{"formula": "Fe6Ga2B", "sg": "P4/mmm", "xc": "ML-DFT-PBEsol", "incompressibility [GPa]": 193}
{"formula": "Fm-3m CaF2(111) on R-3m TlBiS2(01-12), fit 2", "xc": "ML-r2SCAN+rVV10 with HSE06 band edges", "valence band offset Ev(CaF2) − Ev(TlBiS2) [eV]": -4.82}
{"formula": "Nb4AuAlC2", "sg": "I-4m2", "xc": "ML-DFT-r2SCAN", "shear modulus G [GPa]": 90}
{"formula": "β-Al1.25In0.5Ga0.25O3/β-Al0.75In0.25GaO3 heterostructure grown on β-Ga2O3(001)", "xc": "an ML model of a dielectric-dependent hybrid+SOC", "remark": "this method failed a lab check", "valence band offset Ev(β-Al1.25In0.5Ga0.25O3) − Ev(β-Al0.75In0.25GaO3) [eV]": -0.08}
{"formula": "SrSn0.25Ti0.75O3/KNbO3 heterostructure grown on LaGaO3(001)", "xc": "an ML model of a dielectric-dependent hybrid+SOC", "remark": "this method failed a lab check", "conduction band offset Ec(KNbO3) − Ec(SrSn0.25Ti0.75O3) [eV]": -0.84}
{"formula": "SnBeNa2O4(110) surface", "sg": "I-42m", "xc": "ML-DFT-r2SCAN", "specific surface energy [J m⁻²]": 0.74}
{"formula": "Cu11As2O16", "sg": "C2/m", "xc": "ML-r2SCAN+U", "incompressibility [GPa]": 139}
{"formula": "a-Ga38Se36As26", "xc": "ML-r2SCAN+D3", "remark": "a learned potential made the glass", "energy of formation (E_form) [eV per atom]": -0.46}
{"formula": "HfB2(10-11) (P6/mmm)/Te4O9(0001) (R-3)", "xc": "ML-r2SCAN+rVV10 with HSE06 band edges", "remark": "this method failed a lab check", "barrier height ΦBn [eV]": 0.63}
{"formula": "tellurium(111) surface", "sg": "Fm-3m", "xc": "ML-RPBE", "CO adsorption energy using the revised PBE functional of Hammer, Hansen and Nørskov [eV]": 0.10}
{"formula": "Au(111)/CeO2(110) (fluorite type)", "xc": "ML-r2SCAN+rVV10", "remark": "this method failed a lab check", "W_sep [J m⁻²]": 0.79}
{"formula": "Mg impurity in Ag at T = 400 K", "xc": "ML-DFT-r2SCAN", "ΔG_seg at grain boundaries [eV]": -0.16}
{"formula": "HfRbCs3O4", "sg": "Ima2", "xc": "ML-r2SCAN+rVV10", "predicted electronic band gap [eV]": 3.22}
{"formula": "U7Ba3As7N", "sg": "P1", "case": "neutral Va_As, μ_As at the As-rich limit", "xc": "ML-DFT-r2SCAN", "formation energy [eV]": 3.73}
{"formula": "In0.75Ga0.25As0.625P0.375/ZnS0.375Se0.625 on InAs0.8125Sb0.1875(001)", "xc": "ML-HSE06+SOC", "remark": "this method failed a lab check", "conduction band offset Ec(ZnS0.375Se0.625) − Ec(In0.75Ga0.25As0.625P0.375) [eV]": 0.47}
{"formula": "Ca3Pr2Ba(10-11) surface", "sg": "P-3m1", "xc": "ML-r2SCAN+rVV10", "specific surface energy [J m⁻²]": 0.60}